Formula, Symmetry, Method, Shear elastic modulus [GPa]
hexagonal Al₃BiTe₆, #177, ML-r²SCAN+rVV10, 12.3